Estimates, from a fitted model

Columns: ML-estimated enthalpy of formation [eV per atom]; ML-estimated thermal conductivity λ [W/(m K)]; ML-estimated Debye temperature θ_D [kelvin]; ML-estimated volume per atom V₀ [Å³]; ML-estimated highest phonon frequency [cm^-1]
Pt$_2$Ag, 0.02, 57, 255, 15.50, 192
LiGaH$_4$, -0.14, 3.40, 294, 11.98, 1901
SrAgNCl (space group C2/c), -1.0, 1.74, 236, 20.3, 703
Nd3Te2H3O7, -2.3, 1.56, 277, 14.68, 1916
Co2Au3, 0.10, 43.4, 230, 14.70, 214
MgCr$_2$, 0.12, 9.4, 453, 14.70, 327
Cs$_3$Sb$_{1.3}$Bi$_{0.7}$Cl$_9$, -1.6, 0.317, 150, 33.4, 312
VGaPt$_2$, -0.52, 7.5, 231, 14.56, 212